Machine-learning estimates, not calculations

film of hexagonal tungsten mononitride (0001) on cubic V3Sb(110)
functional: ML-r2SCAN+rVV10
work of interfacial separation: 7.03 J/m²

film of cubic YAg(111) on orthorhombic YGe(010)
functional: ML-r2SCAN+rVV10
work of interfacial separation: 2.12 J/m²

film of hexagonal AlTi4N3(0001) on rhombohedral gallium oxide (01-12)
functional: ML-r2SCAN+rVV10
remark: this method failed a lab check: work of separation
work of interfacial separation: 4.12 J/m²

film of hexagonal yttrium disilicide (10-11) on cubic sodium chloride (100)
functional: ML-r2SCAN+rVV10
remark: this method failed a lab check: work of separation
work of interfacial separation: 0.38 J/m²